Estimates, from a fitted model

Each compound, then its ML-estimated Debye θ [kelvins]
Nb$_{6.47}$Co$_{6.53}$ is 380
Lu$_{0.7}$Sc$_{0.3}$MnSi is 360
KHoCd2S4 is 230
P-31m Na$_{5}$Ba$_{2}$O$_{6}$ is 360
Ni$_{4}$LaGe$_{12}$ is 330
Pd$_{0.12}$Rh$_{0.88}$ is 450
TiGeNi$_{2}$ is 310
V$_{7}$Si$_{4}$ is 630
BaSbMn is 200
SnFeCa is 270
LaNi$_{0.5}$Pt$_{0.5}$Ga$_{2}$ is 270
Pd$_{2}$ErSi is 270
YNiPO is 370
ErNb$_{6}$O$_{5}$ is 430
Co$_{6}$Al$_{4}$Y$_{9}$ is 300
Pb0.92Sn0.4Se0.6Te0.08 is 160
Zn$_{0.99}$Sn$_{0.01}$ is 330
Os$_{2}$Ho is 270
Sr3Ga2(GeSe4)3 is 220
Ir$_{2}$SrO$_{2}$ is 290
SiCu is 430
HfGe$_{2}$Mo$_{2}$C is 360
Pnma SrSiCo is 270
Cr$_{7}$Mn is 560
CaAs12Ru4 is 360
Hf$_{2.67}$Ni$_{2}$Sn$_{0.33}$ is 280
Na6Ce4Mg2ZnGe6 is 250
AgNi$_{2}$Se$_{2}$ is 220
Li$_{2}$InSr$_{2}$ is 220
Cd$_{2}$ZnO$_{3}$ is 330
Sb$_{0.96}$N$_{0.04}$ is 200
Co$_{7}$Si is 470